| crystal | space group | method | static k value |
|---|---|---|---|
| F3H2P | P1, No. 1 | ML-r2SCAN and r2SCAN+rVV10 | 3.70 |
| Cs2F7Pa | C2/c, No. 15 | ML-DFT (r2SCAN) | 9.5 |